Properties predicted by machine learning for possibly hypothetical materials.

Crystal & Symmetry & System & Functional & Formation energy of a pair of neighbouring anti-site defects [eV] \\
\hline
AgTi2 & Fd-3m & Ti and Ag on each other's sites, charge: 0 & ML-r²SCAN & 0.99 \\
Na3TaSi5O14 & C2/c & Si and Ta on each other's sites, charge: 0 & ML-r²SCAN & 2.21 \\
Sn3 Sr1 & R$\bar{3}$m, No. 166 & single Sn ↔ Sr site swap, charge: 0 & ML-r²SCAN & 1.39 \\
Ge2 S4 Te1 & I4/m, No. 87 & single Ge ↔ Te site swap, charge: 0 & ML-r2SCAN+rVV10 & 2.15 \\
K2HfO3 & P63/mcm & Hf and K on each other's sites, charge: 0 & ML-r²SCAN & 3.95 \\
BaSb2O6 & Pbcn & Ba and Sb on each other's sites, charge: 0 & ML-r²SCAN & 6.24 \\
Pb3 Zr5 & P6$_{3}$/mcm, No. 193 & single Zr ↔ Pb site swap, charge: 0 & ML-r²SCAN & 2.43 \\
Ba1 In1 Y3 & P2$_{1}$/c, No. 14 & single Ba ↔ Y site swap, charge: 0 & ML-r²SCAN & 0.50 \\
La2Zn2Sn & P4/mbm & Zn and La on each other's sites, charge: 0 & ML-r²SCAN & 2.55 \\
Li3 Nb1 O4 & P2/c, No. 13 & single Li ↔ Nb site swap, charge: 0 & ML-r²SCAN & 1.77 \\
Tb2MgS4 & I-42d & Mg and S on each other's sites, charge: 0 & ML-r²SCAN & 6.22 \\
Al32 As31 Bi1 & P$\bar{4}$3m, No. 215 & single Bi ↔ Al site swap, charge: 0 & ML-r²SCAN & 2.42 \\
Ho1 O2 Tl1 & R$\bar{3}$m, No. 166 & single Ho ↔ Tl site swap, charge: 0 & ML-r²SCAN & 3.07 \\
Fe2 Mg1 O8 Sc3 & R$\bar{3}$m, No. 166 & single Sc ↔ Fe site swap, charge: 0 & ML-r2SCAN+U & -0.01 \\
Be4 Li1 P3 & Cmcm, No. 63 & single Li ↔ Be site swap, charge: 0 & ML-r²SCAN & 0.65 \\
Be1 Mo1 & Pmma, No. 51 & single Be ↔ Mo site swap, charge: 0 & ML-r²SCAN & 2.20 \\
Sc3Os4Sn & Im-3m & Os and Sn on each other's sites, charge: 0 & ML-r²SCAN & 0.16 \\
C$_{4}$H$_{8}$AgNO$_{2}$S & P2$_{1}$2$_{1}$2$_{1}$, No. 19 & single Ag ↔ O site swap, charge: 0 & ML-r2SCAN+rVV10 & 2.62 \\
SnGeO4 & I-4 & Ge and Sn on each other's sites, charge: 0 & ML-r²SCAN & 0.30 \\
As2 K3 Lu1 & Ibam, No. 72 & single Lu ↔ K site swap, charge: 0 & ML-r2SCAN+rVV10 & 1.75 \\
Al1 O3 V1 & R$\bar{3}$, No. 148 & single Al ↔ V site swap, charge: 0 & ML-r2SCAN+U & 0.88 \\
ordered ZnSe$_{0.5}$S$_{0.5}$ & P3m1, No. 156 & single Se ↔ Zn site swap, charge: 0 & ML-r²SCAN & 5.68 \\
O7 Sr2 Ta2 & Cmc2$_{1}$, No. 36 & single Sr ↔ Ta site swap, charge: 0 & ML-r²SCAN & 4.03 \\
Bi1 Pt1 Sc1 & F$\bar{4}$3m, No. 216 & single Bi ↔ Sc site swap, charge: 0 & ML-r²SCAN & 4.15 \\